ML-r2SCAN+rVV10 predicts that hexagonal BiNiLi [P6₃/mmc] has a shear modulus of 23.4 GPa.

ML-r2SCAN with HSE06 band edges predicts that Sn_W in rhombohedral SnSb₆W₃O₁₇ [R3c] (remark: further charges may be stable) has a transition level above valence band (0/-1) of 1.21 eV.

ML-r2SCAN with HSE06 band edges gives Mg_Ca in tuite (tricalcium orthophosphate) (in the growth limit that most favours this defect) (remark: further charges may be stable) a formation energy with Fermi level in mid gap of 0.87 eV.

ML-r²SCAN gives V_Cd[0] in monoclinic ordered Mg₀.₁₂₅Cd₀.₈₇₅O [Cm] (at the Cd-rich extreme) a formation energy of 5.51 eV.

ML-r²SCAN predicts that a single Ti ↔ Ge site swap in monoclinic PtTi₂Ge₂ [C2/m] (charge: 0) has an energy to exchange two nearby atoms of 1.91 eV.

ML-r2SCAN+rVV10 gives monoclinic AgCuGa₁₂Na₄Sb₃P₁₁ [P2₁/c] (temperature: 300) a mean lattice thermal conductivity with one isotope of each element at 300 K by the Boltzmann equation in r2SCAN of 1.34 W/(m K).

ML-r2SCAN+U predicts that monoclinic BiGeO₅ [P2₁/c] has a formation energy of -1.18 eV/atom.

ML-r²SCAN predicts that the (001) monoclinic distrontium silicide surface [C2/m] has a work function of 2.31 eV.

ML-r2SCAN+rVV10 with HSE06 band edges gives a trigonal SrZn₂P₂(0001)/cubic Rb₂PtCl₆(100) stack a valence offset (film less substrate) of 2.30 eV.

ML-r2SCAN+rVV10 gives triclinic Mo₄PmLaNaKO₁₆ [P1̄] (remark: 4f levels left out) a predicted band gap of 3.94 eV.

ML-HSE06 with spin-orbit coupling where it matters, over all directions predicts that tetragonal BeSiP₂ [I4̄2d] has an electron effective mass of 0.35 m_e.

ML-r2SCAN+rVV10 gives the (100) monoclinic Be₅Br₄Ag₁₄O₁₄ surface [C2/m] a surface energy of 0.60 J/m2.

ML-r²SCAN predicts that crystalline NbVMo2 on amorphous Al2O3 (remark: a learned potential made the glass; this method failed a lab check) has an effective work function of 4.06 eV.

ML-r2SCAN and r2SCAN+rVV10 predicts that BaBAlS4 [P4/nbm] has a static dielectric constant of 7.6.

ML-r2SCAN+U+rVV10 gives hexagonal Cr₂Cs₃Br₉ [P6₃/mmc] a formation energy of -1.51 eV/atom.

ML-r2SCAN+rVV10 gives orthorhombic BaB₂Se₆(001) grown on cubic ScPdSb(110) (remark: this method failed a lab check) a work of separation of 0.92 J/m².

ML-r2SCAN+rVV10 predicts that the (131) monoclinic Ge₂Er₃Te₆ surface [C2/m] has a work function of 4.52 eV.

ML-r²SCAN predicts that melt-quenched amorphous 52.9WO₃·22.1Na₂O·21.3P₂O₅·3.7Al₂O₃ (remark: a learned potential made the glass) has a static dielectric constant of 7.12.

ML-r²SCAN gives the (010) monoclinic ThCo₂PrLaSrO₈ surface [Cm] a surface energy of 1.07 J/m2.

ML-r²SCAN predicts that YAuGe2 [Pnma] has a predicted band gap of 0.00 eV.

ML-r2SCAN with HSE06's shift gives amorphous Ge22As36Se42 (remark: a learned potential made the glass; this method failed a lab check) a predicted Tauc gap of 1.23 eV.

ML-r2SCAN+rVV10 predicts that Y6Te3As2Se3 [I4132] has an electron effective mass of 0.39 m_e.

ML-HSE06 + spin-orbit coupling predicts that the InSb₀.₀₆₂₅As₀.₉₃₇₅/Al₀.₈₁₂₅Ga₀.₁₈₇₅As₀.₄₃₇₅Sb₀.₅₆₂₅ heterojunction, strained to InAs (001) (remark: this method failed a lab check) has a hole barrier from the first layer into the second of -0.04 eV.

ML-r2SCAN+U and HSE06 gives monoclinic FeMgCaF₇ [P2₁/c] a static dielectric constant of 7.3.